ML-RPBE gives the (111) surface of TiZn2Ge (space group P4/mmm) an adsorption energy of Cl by RPBE of -1.31 eV.
an ML model of the study of adsorption in HSE06 (starting from r²SCAN's structures) gives the TiB₃PtW (131) surface (space group P2/m) an adsorption energy of S by HSE06 of -2.09 eV.
ML-BEEF-vdW, on RPBE's structures predicts that the (01-13) surface of YbAl2Ge2 (space group P-3m1) has an adsorption energy of COOH by BEEF-vdW of -1.45 eV.
ML-RPBE gives the Hf₄Zr₃AlNi (010) surface (space group Immm) an adsorption energy of H by RPBE of -0.95 eV.
ML-RPBE predicts that the TbCu₂Ge₂ (103) surface (space group I4/mmm) has an adsorption energy of N by RPBE of 0.27 eV.
ML-RPBE predicts that the MoFeIr₂ (103) surface (space group I4/mmm) has an adsorption energy of H by RPBE of -0.53 eV.
an ML model of the study of adsorption in HSE06+D4 (starting from r²SCAN's structures) gives the Mn₂Ni₅As₃ (110) surface (space group Cmc2₁) an adsorption energy of H by HSE06+D4 of -0.68 eV.
ML-RPBE gives the Pt₃Zn (110) surface (space group Pm3̄m) an adsorption energy of N by RPBE of 0.66 eV.
an ML model of the study of adsorption in HSE06+D4 (starting from r²SCAN's structures) predicts that the Rh₂As (111) surface (space group Fm3̄m) has an adsorption energy of N by HSE06+D4 of 1.10 eV.
ML-BEEF-vdW, on RPBE's structures predicts that the (20-1) surface of Ta4Po5MoS5 (space group Cm) has an adsorption energy of O by BEEF-vdW of 0.23 eV.
an ML model of the study of adsorption in HSE06 (starting from r²SCAN's structures) predicts that the La₂Al₉ (021) surface (space group Cmcm) has an adsorption energy of OH by HSE06 of -1.47 eV.
ML-RPBE gives the Sr₃Rh₄Ga₄ (111) surface (space group I4̄3m) an adsorption energy of N by RPBE of -0.13 eV.
an ML model of the study of adsorption in HSE06 (starting from r²SCAN's structures) predicts that the (121) surface of YPtO3 (space group Pnma) has an adsorption energy of H by HSE06 of -1.81 eV.
an ML model of the study of adsorption in HSE06 (starting from r²SCAN's structures) predicts that the YPd₄As₂ (100) surface (space group Cmmm) has an adsorption energy of O by HSE06 of -0.10 eV.
ML-RPBE gives the (100) surface of Nb12O29 (space group C2/m) an adsorption energy of H by RPBE of 0.16 eV.
an ML model of the study of adsorption in HSE06 (starting from r²SCAN's structures) predicts that the Hf₄BBi₃ (100) surface (space group Pm3̄m) has an adsorption energy of H by HSE06 of -0.57 eV.
an ML model of the study of adsorption in HSE06 (starting from r²SCAN's structures) predicts that the SrPtP₂ (111) surface (space group P2/m) has an adsorption energy of H by HSE06 of -0.49 eV.
ML-r2SCAN gives the (110) surface of Rb2TeSe2 (space group Ibam) an adsorption energy of F by r2SCAN of -0.02 eV.
ML-r2SCAN predicts that the KCo₂Se₃ (001) surface (space group P2₁/m) has an adsorption energy of H2O by r2SCAN of -0.48 eV.
ML-RPBE predicts that the BeGe₂Sb₂ (112̄) surface (space group C2/m) has an adsorption energy of H by RPBE of -0.02 eV.
an ML model of the study of adsorption in HSE06+D4 (starting from r²SCAN's structures) predicts that the (10-10) surface of ZrFe3Si2 (space group P63/mmc) has an adsorption energy of O by HSE06+D4 of -2.27 eV.
ML-r2SCAN gives the Al₈ON₇ (111) surface (space group Fm3̄m) an adsorption energy of S by r2SCAN of -2.32 eV.
an ML model of the study of adsorption in HSE06 (starting from r²SCAN's structures) predicts that the Sc₂ZrN₃ (201̄) surface (space group C2/m) has an adsorption energy of H by HSE06 of 0.02 eV.
ML-r2SCAN gives the La₂YMgFe (112) surface (space group P4/mmm) an adsorption energy of H2O by r2SCAN of -0.84 eV.
an ML model of the study of adsorption in HSE06 (starting from r²SCAN's structures) predicts that the TaFeP₃ (131) surface (space group Cmcm) has an adsorption energy of OH by HSE06 of -0.89 eV.
ML-RPBE gives the (110) surface of Ba13B66 (space group P4/mmm) an adsorption energy of H by RPBE of -0.96 eV.
ML-RPBE gives the Rh₅Si₃ (041) surface (space group Pbam) an adsorption energy of O by RPBE of 0.17 eV.
ML-RPBE gives the (10-10) surface of Y2SbTe (space group P63/mmc) an adsorption energy of H by RPBE of -0.61 eV.
an ML model of the study of adsorption in HSE06 (starting from r²SCAN+rVV10's structures) gives the Sc₁₇Sn₇AsSe₉ (010) surface (space group P2) an adsorption energy of H by HSE06 of -0.10 eV.
ML-RPBE gives the ordered Zr₀.₈Ti₀.₂N (101̄4) surface (space group R3̄m) an adsorption energy of H by RPBE of -0.18 eV.
ML-RPBE predicts that the Zr₄AsN₃ (011̄2) surface (space group R3̄m) has an adsorption energy of O by RPBE of -1.24 eV.
ML-RPBE predicts that the PbNiTe₃O₈ (100) surface (space group C2) has an adsorption energy of H by RPBE of 0.30 eV.